Machine-learning estimates, not calculations

ML-predicted r2SCAN+rVV10 run on P63/mmc V2AlC(10-10) on P6/mmm NdGa2(10-12) finished: W_sep = 2.14 J/m²
ML-predicted r2SCAN+rVV10 run on W (111) [Im-3m] covered by orthorhombic Ag3Sn (001) finished: W_sep = 3.1 J/m²
ML-predicted r2SCAN+rVV10 run on tetragonal RuO2 (110) covered by tetragonal Zr2Ni (110) finished: W_sep = 6.19 J/m²
ML-predicted r2SCAN+rVV10 run on cubic LuPd (110) covered by tetragonal Ta2B (101) finished: W_sep = 3.27 J/m²
ML-predicted r2SCAN+rVV10 run on Fd-3m LiGa(111) on P42/mnm CoGa3(111) finished: W_sep = 1.54 J/m²
ML-predicted r2SCAN+rVV10 run on tetragonal Mg2NF (101) covered by orthorhombic BiTi8O7 (010) (remark: this method failed a lab check: work of separation) finished: W_sep = 0.95 J/m²
ML-predicted r2SCAN+rVV10 run on hexagonal Ti2GaN (0001) covered by cubic CuS2 (110) finished: W_sep = 4.9 J/m²
ML-predicted r2SCAN+rVV10 run on rhombohedral AlF3 (11-20) covered by cubic Fe4N (100) (remark: this method failed a lab check: work of separation) finished: W_sep = 0.93 J/m²
ML-predicted r2SCAN+rVV10 run on tetragonal Ta2Se (001) covered by tetragonal Ba2Nb5O9 (001) finished: W_sep = 0.79 J/m²
ML-predicted r2SCAN+rVV10 run on cubic VIr3 (100) covered by cubic LuRh2 (111) finished: W_sep = 5.37 J/m²
ML-predicted r2SCAN+rVV10 run on R-3m KErTe2(10-14) on P-3m1 SnS2(0001) finished: W_sep = 0.28 J/m²
ML-predicted r2SCAN+rVV10 run on rhombohedral UO2F2 (0001) covered by trigonal BaMg2Sb2 (0001) finished: W_sep = 0.65 J/m²
ML-predicted r2SCAN+rVV10 run on Im-3m W(110) on P-6m2 NbN(10-11) finished: W_sep = 4.31 J/m²
ML-predicted r2SCAN+rVV10 run on cubic ScF3 (100) covered by cubic Y2C3 (100) (remark: this method failed a lab check: work of separation) finished: W_sep = 1.62 J/m²
ML-predicted r2SCAN+rVV10 run on cubic C (111) covered by cubic YB12 (111) (remark: this method failed a lab check: work of separation) finished: W_sep = 6.69 J/m²
ML-predicted r2SCAN+rVV10 run on cubic Ni3Ge (100) covered by hexagonal Cr2AlC (0001) finished: W_sep = 5.85 J/m²
ML-predicted r2SCAN+rVV10 run on P63/mmc Hf2S(0001) on R-3m HgIn(10-14) finished: W_sep = 2.78 J/m²
ML-predicted r2SCAN+rVV10 run on tetragonal ZnSnAs2 (110) covered by tetragonal V3S (101) (remark: this method failed a lab check: work of separation) finished: W_sep = 2.32 J/m²
ML-predicted r2SCAN+rVV10 run on trigonal SrMg2As2 (0001) covered by tetragonal YSi2 (101) (remark: this method failed a lab check: work of separation) finished: W_sep = 1.13 J/m²
ML-predicted r2SCAN+rVV10 run on orthorhombic Sr3GeO (100) covered by cubic SrMg (110) (remark: this method failed a lab check: work of separation) finished: W_sep = 0.73 J/m²
ML-predicted r2SCAN+rVV10 run on orthorhombic Pb3O4 (110) covered by cubic Ge (111) finished: W_sep = 1.04 J/m²
ML-predicted r2SCAN+rVV10 run on P6/mmm LaCu2(10-10) on I4/mcm Zr2Si(101) finished: W_sep = 3.22 J/m²
ML-predicted r2SCAN+rVV10 run on rhombohedral NaLuS2 (10-14) covered by tetragonal In (101) (remark: this method failed a lab check: work of separation) finished: W_sep = 0.49 J/m²
ML-predicted r2SCAN+rVV10 run on P-3m1 Ag2BaS2(10-11) on Fm-3m CsF(100) finished: W_sep = 0.48 J/m²
ML-predicted r2SCAN+rVV10 run on W (110) [Im-3m] covered by cubic HfW2 (111) finished: W_sep = 6.5 J/m²
ML-predicted r2SCAN+rVV10 run on I4/mmm Pt2Si(101) on Immm Nb3B4(001) finished: W_sep = 4.08 J/m²
ML-predicted r2SCAN+rVV10 run on In (101) in contact with B-terminated ReB2 (0001) (rhenium diboride structure) (remark: this method has passed no lab check, and failed one on pairs that react) finished: W_sep = 1.11 J/m²
ML-predicted r2SCAN+rVV10 run on P63/mmc Ho(0001) on P6/mmm LaZn5(0001) finished: W_sep = 2.91 J/m²
ML-predicted r2SCAN+rVV10 run on cubic SrTiO3 (100) covered by orthorhombic NiSb2 (110) (remark: this method failed a lab check: work of separation) finished: W_sep = 1.02 J/m²
ML-predicted r2SCAN+rVV10 run on Li (110) in contact with BaWO4 (001) (scheelite structure) (remark: this method failed a lab check: a work of adhesion's change between two substrates) finished: W_sep = 0.88 J/m²
ML-predicted r2SCAN+rVV10 run on Cmcm CaAg(001) on P-3m1 MgI2(0001) (remark: this method failed a lab check: work of separation) finished: W_sep = 0.27 J/m²
ML-predicted r2SCAN+rVV10 run on cubic KI (100) covered by orthorhombic TaNi3 (001) (remark: this method failed a lab check: work of separation) finished: W_sep = 0.57 J/m²